Neural-network predictions for materials that may not exist (not first-principles results):

MgHfN$_{2}$ (P6$_{3}$/mmc) by ML-r2SCAN+SOC → α (VB spin splitting) 0.0000 eV Å
CrH3Te7O3 (P-1) by ML-r2SCAN+SOC → α (VB spin splitting) 0.0000 eV Å